A fitted model's guesses for real and hypothetical materials (not simulated directly):

We ran ML-r²SCAN on Fe18Co7Pt3Rh4 (P-3, trigonal) and found that its solar absorptivity of the opaque material is 37.1 %.
We ran ML-r²SCAN on CaZr3Zn2 (P4/mmm) and found that its solar absorptivity of the opaque material is 42.9 %.
When Ni3SnPPt3 (Cm, monoclinic) is calculated with ML-r²SCAN, the solar absorptivity of the opaque material is 41.1 %.
When La3Ni2In3 (P-62m, hexagonal) is calculated with ML-r²SCAN, the solar absorptivity of the opaque material is 39.4 %.
When Ca8GeZn2 (C2/m) is calculated with ML-r²SCAN, the solar absorptivity of the opaque material is 41.5 %.
When Hf2Ta9In (P4/mmm, tetragonal) is calculated with ML-r²SCAN, the solar absorptivity of the opaque material is 37.0 %.
When ordered Mg3Mn18V2As1.5P10.5 (P-6, hexagonal) is calculated with ML-r²SCAN, the solar absorptivity of the opaque material is 47.5 %.
We ran ML-r²SCAN on SrSc2B4Rh2 (Cmmm, orthorhombic) and found that its solar absorptivity of the opaque material is 50.7 %.
When YPd7 (Fm-3m, cubic) is calculated with ML-r²SCAN, the solar absorptivity of the opaque material is 35.9 %.
We ran ML-r²SCAN on ThCa2Pt (P4mm) and found that its solar absorptivity of the opaque material is 38.4 %.
We ran ML-r²SCAN on MgNi2Ir (Cmmm, orthorhombic) and found that its solar absorptivity of the opaque material is 31.2 %.
We ran ML-r²SCAN on Y3Zn3Ge2 (Cmcm) and found that its solar absorptivity of the opaque material is 49.7 %.
When Sc2TlBiAu (P4/mbm) is calculated with ML-r²SCAN+rVV10, the solar absorptivity of the opaque material is 41.8 %.
We ran ML-r²SCAN on LaZn8In11Ir (Immm) and found that its solar absorptivity of the opaque material is 24.2 %.
When La6AsSe5 (P-1, triclinic) is calculated with ML-r²SCAN+rVV10, the solar absorptivity of the opaque material is 49.3 %.
We ran ML-r²SCAN on Pt6ScP (Amm2) and found that its solar absorptivity of the opaque material is 40.2 %.